Estimates, from a fitted model

# ML-estimated highest Γ-point phonon frequency [cm⁻¹]; ML-estimated incompressibility [GPa]; ML-estimated fusion temperature [K]; ML-estimated characteristic Debye temperature [kelvin]; ML-estimated Young's modulus [gigapascals]
As3I4F37: 812 12.9 296 180 18.2
KEuBr$_3$: 163 18.8 927 150 23.2
Cu2PO3(AsO4) (space group Cm): 1165 68 1197 410 105
MgCuO2: 581 133 1874 570 217
Mg$_2$As$_{0.95}$P$_{1.05}$O$_7$: 1210 110 1505 600 153
CeHBr$_2$: 755 30.0 1111 190 43.4
Li$_3$CoN$_2$: 794 72 1183 550 122
NaFe0.26Te1.74O6: 820 85 1136 390 105